Output of a DFT surrogate for real and hypothetical materials (not simulated directly)

Compound; Space group; System; Method; Remark; Charge-state -1 formation energy (EF at the VB maximum) [eV]
cubic Lu2O3; -; O vacancy, under the most favorable growth conditions for the defect; ML-r2SCAN with HSE06 band edges; further charges may be stable; 6.06
GaScN2; P3m1, #156; C at the N position, under the most favorable growth conditions for the defect; ML-r2SCAN with HSE06 band edges; further charges may be stable; 3.43
Mg3BeO4; P-43m, #215; Be interstitial, under the most favorable growth conditions for the defect; ML-r2SCAN+rVV10 with HSE06 band edges; further charges may be stable; 9.83
Cu2In2Te3S; C2, #5; F at the Te position, under the most favorable growth conditions for the defect; ML-r2SCAN+rVV10 with HSE06 band edges; further charges may be stable; 2.36
SnS2; P-3m1, #164; vanadium at the Sn position, under the most favorable growth conditions for the defect; ML-r2SCAN+rVV10 with HSE06 band edges; further charges may be stable; 2.29
Ca2AgBiS4; Fmm2, #42; Si at the Bi position, under the most favorable growth conditions for the defect; ML-r2SCAN with HSE06 band edges; further charges may be stable; 2.68
Y4Si2O7S3; I4_1/amd, #141; F at the O position, under the most favorable growth conditions for the defect; ML-r2SCAN with HSE06 band edges; further charges may be stable; 5.35
WMoS4; P-3m1, #164; Fe at the Mo position, under the most favorable growth conditions for the defect; ML-r2SCAN+rVV10 with HSE06 band edges; further charges may be stable; 2.99
Ag2LaAlTe4; I-4; Te vacancy, in the growth that favours it most; ML-r2SCAN+rVV10 with HSE06 band edges; further charges may be stable; 3.60
AgZn2GaS4; I-42m; Zn on Ga's site, in the growth that favours it most; ML-r2SCAN with HSE06 band edges; further charges may be stable; 1.46
GaSe2; P1, #1; N at the Se position, under the most favorable growth conditions for the defect; ML-r2SCAN+rVV10 with HSE06 band edges; further charges may be stable; 3.48
Ag2SnOSe2; Cmc2_1, #36; H interstitial, under the most favorable growth conditions for the defect; ML-r2SCAN+rVV10 with HSE06 band edges; further charges may be stable; 2.06
MgCdGe2Sb4; I-4, #82; antisite Mg on the Cd sublattice, under the most favorable growth conditions for the defect; ML-r2SCAN+rVV10 with HSE06 band edges; further charges may be stable; 1.36
K3Mg2PaS6; C2/m, #12; K vacancy, under the most favorable growth conditions for the defect; ML-r2SCAN with HSE06 band edges; further charges may be stable; 1.82
Cu2HgSiTe4; I-42m, #121; Li at the Hg position, under the most favorable growth conditions for the defect; ML-r2SCAN+rVV10 with HSE06 band edges; further charges may be stable; 0.45
Mg3InSe4Br; I4/mcm; In vacancy, in the growth that favours it most; ML-r2SCAN+rVV10 with HSE06 band edges; further charges may be stable; 3.45